formula, method, remark, result
non-crystalline As52Ge9S39, ML-HSE06 hybrid DFT, a learned potential made the glass, predicted E_g (without band tails) 2.19 eV
non-crystalline Ga34Te66, ML-r²SCAN+D3, a learned potential made the glass, predicted E_g (without band tails) 1.17 eV
amorphous Si68Y19La13 oxynitride with 30% N, ML-HSE06 hybrid DFT, a learned potential made the glass, predicted E_g including tail states 4.53 eV
non-crystalline Si0.56Sc0.21Sr0.19Mg0.04O1.338N0.218, ML-r2SCAN meta-GGA, a learned potential made the glass, predicted E_g including tail states 3.63 eV
amorphous Si75Sr15Ti10 oxynitride with 27% N, ML-HSE06 hybrid DFT, a learned potential made the glass, predicted E_g including tail states 3.41 eV
amorphous Si72Y28 oxynitride with 32% N, ML-HSE06 hybrid DFT, a learned potential made the glass, predicted E_g including tail states 4.57 eV
amorphous Hf43Fe40Si17 oxide, ML-HSE06 hybrid DFT, a learned potential made the glass, predicted E_g including tail states 4.43 eV
non-crystalline 63SnO2–25SrO–12MgO (mol%), ML-r2SCAN meta-GGA, a learned potential made the glass, predicted E_g including tail states 2.90 eV
amorphous Al49Ta23As15La13 oxide, ML-HSE06 hybrid DFT, a learned potential made the glass, predicted E_g including tail states 5.11 eV
non-crystalline Si0.77Al0.15Sc0.08O1.371N0.343, ML-HSE06 hybrid DFT, a learned potential made the glass, predicted E_g including tail states 4.60 eV
non-crystalline Ge0.87Ta0.13O1.12N0.63, ML-HSE06 hybrid DFT, a learned potential made the glass, predicted E_g including tail states 3.27 eV
non-crystalline 65.8SiO2–16.8Ta2O5–9.4Al2O3–8.1Sc2O3 (mol%), ML-HSE06 hybrid DFT, a learned potential made the glass, predicted E_g including tail states 5.14 eV
non-crystalline Al0.52Si0.48O0.87N0.58, ML-HSE06 hybrid DFT, a learned potential made the glass, predicted E_g including tail states 4.28 eV
amorphous Sb72Y28 oxide, ML-r2SCAN meta-GGA, a learned potential made the glass, predicted E_g including tail states 2.82 eV
non-crystalline 49.5SiO2–46.5MgO–3SrO–1Al2O3 (mol%), ML-r2SCAN meta-GGA, a learned potential made the glass, predicted E_g including tail states 4.28 eV
amorphous Ta63Si37 oxynitride with 34% N, ML-HSE06 hybrid DFT, a learned potential made the glass, predicted E_g including tail states 3.22 eV
non-crystalline As36Ga18Se46, ML-r²SCAN+D3, a learned potential made the glass, predicted E_g (without band tails) 1.57 eV
non-crystalline 42.1Sc2O3–41.3SiO2–11.1Y2O3–5.6Al2O3 (mol%), ML-HSE06 hybrid DFT, a learned potential made the glass, predicted E_g including tail states 5.44 eV
non-crystalline 87GeO2–10.7Ta2O5–2.3Al2O3 (mol%), ML-r2SCAN meta-GGA, a learned potential made the glass, predicted E_g including tail states 3.84 eV
non-crystalline As25S15Ge42Se18, ML-r²SCAN+D3, a learned potential made the glass, predicted E_g (without band tails) 1.34 eV
non-crystalline As23Si24Ga10S43, ML-r²SCAN+D3, a learned potential made the glass, predicted E_g (without band tails) 1.98 eV
amorphous Al58Sr42 oxide, ML-r2SCAN meta-GGA, a learned potential made the glass, predicted E_g including tail states 3.74 eV
non-crystalline 74.8Al2O3–12.1Y2O3–13.1SiO2 (mol%), ML-HSE06 hybrid DFT, a learned potential made the glass, predicted E_g including tail states 5.32 eV
non-crystalline 79SiO2–21TiO2 (mol%), ML-HSE06 hybrid DFT, a learned potential made the glass, predicted E_g including tail states 5.10 eV
non-crystalline 45.9La2O3–18Ta2O5–36.1SiO2 (mol%), ML-HSE06 hybrid DFT, a learned potential made the glass, predicted E_g including tail states 5.29 eV
amorphous Si59Y29Sr12 oxynitride with 7% N, ML-HSE06 hybrid DFT, a learned potential made the glass, predicted E_g including tail states 5.04 eV
non-crystalline 73.6SiO2–17.8Al2O3–4.9La2O3–3.7MgO (mol%), ML-HSE06 hybrid DFT, a learned potential made the glass, predicted E_g including tail states 5.66 eV
amorphous Al51Si45Ti4 oxide, ML-HSE06 hybrid DFT, a learned potential made the glass, predicted E_g including tail states 4.75 eV
non-crystalline Si0.57Al0.35Y0.08O1.087N0.466, ML-HSE06 hybrid DFT, a learned potential made the glass, predicted E_g including tail states 4.54 eV
non-crystalline Si0.67Y0.23Ta0.1O1.2N0.49, ML-HSE06 hybrid DFT, a learned potential made the glass, predicted E_g including tail states 4.06 eV
non-crystalline Si0.68La0.17Ti0.15O1.018N0.598, ML-HSE06 hybrid DFT, a learned potential made the glass, predicted E_g including tail states 3.34 eV
non-crystalline As21Sb45S34, ML-r²SCAN+D3, a learned potential made the glass, predicted E_g (without band tails) 1.26 eV